Predictions of a model fitted to DFT for materials that may not exist (not calculations).

With ML-r2SCAN+rVV10, we obtain for BeGeSbP (space group P6/mmm) an E_coh (SOC) of 3.55 eV per atom.
Calculations on La2Pd4Pt2B (space group P4/mmm) with ML-DFT (r2SCAN) yield an E_coh (SOC) of 5.35 eV per atom.
With ML-r2SCAN+rVV10, we obtain for AgInTiSe4 (space group Imma) an E_coh (SOC) of 3.76 eV per atom.
Calculations on La2NiZnSn (space group P4/mmm) with ML-r2SCAN+rVV10 yield an E_coh (SOC) of 4.11 eV per atom.
Calculations on La2ZnPt4Ge3 (space group P-4m2) with ML-DFT (r2SCAN) yield an E_coh (SOC) of 5.09 eV per atom.
Calculations on Re4MoCr5 (space group P4/mmm) with ML-DFT (r2SCAN) yield an E_coh (SOC) of 5.11 eV per atom.
With ML-DFT (r2SCAN), we obtain for Y3In7Rh4Au4 (space group P63/m) an E_coh (SOC) of 4.15 eV per atom.
With ML-DFT (r2SCAN), we obtain for Co2WN3 (space group Cm) an E_coh (SOC) of 5.35 eV per atom.
Calculations on BaScTe2 (space group R-3m) with ML-r2SCAN+rVV10 yield an E_coh (SOC) of 4.35 eV per atom.
With ML-DFT (r2SCAN), we obtain for Hf2YSi (space group Cmcm) an E_coh (SOC) of 5.74 eV per atom.
With ML-r2SCAN+rVV10, we obtain for Y5Ta2Se2 (space group Cmcm) an E_coh (SOC) of 5.48 eV per atom.
Calculations on La2MgPd4Sb3 (space group P-4m2) with ML-DFT (r2SCAN) yield an E_coh (SOC) of 4.32 eV per atom.
With ML-r2SCAN+rVV10, we obtain for Mg6VN2Cl4F7 (space group I-4) an E_coh (SOC) of 4.53 eV per atom.
With ML-r2SCAN+rVV10, we obtain for ordered Hg0.5Zn0.5SnAs2 (space group I-4) an E_coh (SOC) of 2.79 eV per atom.
With ML-DFT (r2SCAN), we obtain for YZn2GeSi (space group I4mm) an E_coh (SOC) of 3.46 eV per atom.
Calculations on Na3Li9Si4Te9As3 (space group Cc) with ML-r2SCAN+rVV10 yield an E_coh (SOC) of 3.09 eV per atom.
With ML-DFT (r2SCAN), we obtain for CuAuSe2S2 (space group P21/m) an E_coh (SOC) of 3.15 eV per atom.
Calculations on Sc2Al9VNi5Pd5 (space group Cmmm) with ML-DFT (r2SCAN) yield an E_coh (SOC) of 4.72 eV per atom.
With ML-DFT (r2SCAN), we obtain for V2Sn3Pd2Rh9 (space group P-3c1) an E_coh (SOC) of 4.99 eV per atom.
With ML-DFT (r2SCAN), we obtain for As2Te2S (space group R-3m) an E_coh (SOC) of 2.59 eV per atom.
With ML-DFT (r2SCAN), we obtain for ordered AcAs1.5P1.5Pt (space group C2221) an E_coh (SOC) of 4.67 eV per atom.
Calculations on Sn2NiTe3 (space group Pm) with ML-r2SCAN+rVV10 yield an E_coh (SOC) of 3.19 eV per atom.
Calculations on Ca2Cu4InGe3 (space group P-4m2) with ML-DFT (r2SCAN) yield an E_coh (SOC) of 3.68 eV per atom.
Calculations on Sr2Ba5In3S2 (space group Cmmm) with ML-DFT (r2SCAN) yield an E_coh (SOC) of 3.31 eV per atom.